Estimates, from a fitted model

Each compound, then its ML-estimated work function [eV]
NaPbPS₅ = 5.0
intermetallic Os₀.₈Ni₀.₂ = 5.3
FeSnBr₃H₅N₂ = 4.3
intermetallic La₃EuAg = 2.9
yttrium strontium boride Y₀.₅Sr₀.₅B₆ = 3.2
Mn0.75Fe0.25C0.9 = 4.3
intermetallic Mg₀.₉₂Pb₀.₀₈ = 3.6
holmium lithium germanide HoLiGe = 3.0
Sr2HfTe4 = 4.4
Ge₀.₉₁Sn₀.₀₉ = 4.7
Ti₂.₆₀₄Ru₁.₃₈P₀.₀₁₅₇O₀.₀₀₀₃ = 4.4
lanthanum strontium boride La₀.₂₅Sr₀.₇₅B₆ = 2.6
iron tin sulfide FeSnS₂ = 4.8
ordered Sn₀.₇₅Ge₀.₂₅O₂ = 5.9
LuTeCl = 4.7
Rb₀.₃Cs₀.₇IBr₂ = 4.7
InPSSe₃ = 5.3
intermetallic Ir₀.₉₅Pt₀.₀₅ = 5.6
KZr4N10 = 3.1
Bi₄Te₃SeBr₄ = 5.4
In0.973Te0.5Se0.5 = 4.5
potassium gallium molybdenum chloride K₈Ga₂Mo₃Cl₂₆ = 5.1
lithium rhenium oxide Li₄Re₆O₁₁ = 4.0
niobium carbide NbC₂ = 4.3
lanthanum calcium boride La₀.₂₅Ca₀.₇₅B₆ = 2.6
silver barium oxide Ag₂BaO₂ = 4.0
Cr10Mn7 = 4.2
Ca3Ge4 = 3.1
Rb4GeS4 = 3.6
B₆La₀.₁₃Sr₀.₈₇ = 2.9
P₀.₉₉S₀.₀₁ = 4.4
TaGe₀.₇₉₅₂Sn₀.₁₉₈₈ = 4.5